Approximate values from a learned model for known or invented materials

- Co8Ir7WF48 (Cmc21, orthorhombic): ML-r²SCAN+U+rVV10 largest spin moment within a sphere 2.8 μB
- Ni2Ge (dinickel germanide) (Pbcm, orthorhombic): ML-r²SCAN largest spin moment within a sphere 0.3 μB
- HfRh2Fe (P4/mmm, tetragonal): ML-r²SCAN largest spin moment within a sphere 3.3 μB
- CoPdSb (P4/nmm, tetragonal): ML-r²SCAN largest spin moment within a sphere 1.2 μB